# Surrogate-model predictions for real and hypothetical materials

At the ML model of a learned potential level, a-(SiO2)0.693(Al2O3)0.268(La2O3)0.039 shows a ρ of 2.70 g cm⁻³.
According to ML-r2SCAN meta-GGA, LaYAl in P-6m2 has a bulk modulus of 47.4 GPa.
At the ML-r²SCAN+rVV10 level, NaSrP in Pnma shows an electron effective mass of 0.36 mₑ.
At the ML-r²SCAN+rVV10 level, NiTe2/single-layer α-In2Se3 (tetrahedral In down) shows an ideal work of separation (unrelaxed) of 0.27 J m⁻².
At the ML-DD-RSH-CAM level, Nb substituting for Zr (NbZr) in CuAlZrS4 in P4_122 (remark: further charges may be stable) shows an E(+1/0) - E_VBM of 0.96 eV.
According to ML-GGA-PBEsol, Zr2Cu4GaPb(0001) in P-3m1 has an E_surf of 1.41 J m⁻².
At the ML-r2SCAN meta-GGA level, Ba2SrGe2Sn2 in P-6m2 shows a formation energy per atom of -0.67 eV atom⁻¹.
According to ML-r²SCAN with HSE06's shift, a-(SiO2)0.528(CaO)0.238(ZrO2)0.197(B2O3)0.036 (remark: a learned potential made the glass; this method failed a lab check) has an estimated E_g (Tauc) of 5.85 eV.
According to ML-r2SCAN meta-GGA, DyLuPdAu(110) in F-43m has a WF of 3.33 eV.
According to ML-r2SCAN meta-GGA, HfPd6Au in P4/nmm has a formation energy per atom of -0.51 eV atom⁻¹.
At the ML-r2SCAN meta-GGA level, a-SiO$_{2}$-MgO-Ta$_{2}$O$_{5}$-TiO$_{2}$ (molar ratio 81.1:10.5:5.3:3.2) (remark: a learned potential made the glass) shows an energy of formation of -2.92 eV atom⁻¹.
At the ML-r²SCAN+rVV10 level, TaC(100)/single-layer ZrSe3 shows an ideal work of separation (unrelaxed) of 1.32 J m⁻².
According to ML-r²SCAN+rVV10, the K(110)–LiYF4(112) interface (remark: this method failed a lab check) has a W_sep of 0.25 J m⁻².
According to ML-r2SCAN meta-GGA, the aluminum–nickel anti-site defect pair in CaNi2Al2 in I4/mmm (charge: 0) has a close anti-site pair energy of 1.21 eV.
According to ML-HSE06+SOC, the In0.5625Al0.3125Ga0.125Sb/InGaSb (In content 18.75%) interface, (001) orientation, at the in-plane lattice constant of In0.5625Ga0.4375Sb (remark: this method failed a lab check) has a conduction band discontinuity ΔE_c (positive if higher in In0.1875Ga0.8125Sb) of -0.36 eV.
According to ML-r²SCAN+rVV10, Pmmn Ag3Sn(001) on P63/m Si3N4(11-20) (remark: this method failed a lab check) has a W_sep of 1.72 J m⁻².